ML-DFT-r2SCAN gives amorphous Ga45Cu36W19 oxide (remark: a learned potential made the glass) a static dielectric constant of 11.3. ML-DFT-r2SCAN predicts that amorphous Hf0.69Sc0.31OxNy (N/(N+O) = 0.05) (remark: a learned potential made the glass) has a static dielectric constant of 20.3. ML-DFT-r2SCAN gives amorphous Sn78In15Ga7 oxide (remark: a learned potential made the glass) a static dielectric constant of 14.7. ML-DFT-r2SCAN predicts that amorphous La39Al27Zr24Hf10 oxide (remark: a learned potential made the glass) has a static dielectric constant of 20.2. ML-DFT-r2SCAN gives amorphous In66Si34 oxide (remark: a learned potential made the glass) a static dielectric constant of 11.6. ML-DFT-r2SCAN predicts that amorphous Ta0.36Si0.34Ge0.22Nb0.08O2.22 (remark: a learned potential made the glass) has a static dielectric constant of 8.9. ML-DFT-r2SCAN predicts that amorphous Al0.62Ba0.38O1.31 (remark: a learned potential made the glass) has a static dielectric constant of 11.1. ML-DFT-r2SCAN predicts that amorphous Si0.47B0.37La0.16OxNy (N/(N+O) = 0.28) (remark: a learned potential made the glass) has a static dielectric constant of 8.1. ML-DFT-r2SCAN gives amorphous S21Te66Zr13 (remark: a learned potential made the glass) a static dielectric constant of 28.7. ML-DFT-r2SCAN gives amorphous Mg55N45 (ρ = 2.558 g/cm³) (remark: a learned potential made the glass) a static dielectric constant of 11.6. ML-DFT-r2SCAN gives amorphous Al72Ti24B4 oxide (remark: a learned potential made the glass) a static dielectric constant of 11.9. ML-DFT-r2SCAN predicts that amorphous Si0.59Mg0.29B0.12O1.65 (remark: a learned potential made the glass) has a static dielectric constant of 5.43. ML-DFT-r2SCAN predicts that amorphous Mo52Si43Hf5 oxide (remark: a learned potential made the glass) has a static dielectric constant of 7.6. ML-DFT-r2SCAN gives amorphous Ag43Ge57 (remark: a learned potential made the glass) a static dielectric constant of 24.5. ML-DFT-r2SCAN predicts that amorphous Sn0.65In0.29Ga0.06O1.825 (remark: a learned potential made the glass) has a static dielectric constant of 15.0. ML-DFT-r2SCAN predicts that amorphous Nb62Si16Ti15Ge7 oxide (remark: a learned potential made the glass) has a static dielectric constant of 17.3.